{"formula": "Zr4Ga3NiP2Ru4", "sg": "I4/mmm, tetragonal", "xc": "ML-DFT (r2SCAN)", "shear modulus [GPa]": 99}
{"formula": "CeNiGeH", "sg": "Pnma, orthorhombic", "xc": "ML-DFT (r2SCAN)", "shear modulus [GPa]": 54}
{"formula": "AlCrS2(SH)2", "sg": "Pm", "xc": "ML-r2SCAN+U", "shear modulus [GPa]": 23}
{"formula": "Y8Ge3Te4Se", "sg": "R-3m, rhombohedral", "xc": "ML-r2SCAN+rVV10", "shear modulus [GPa]": 46}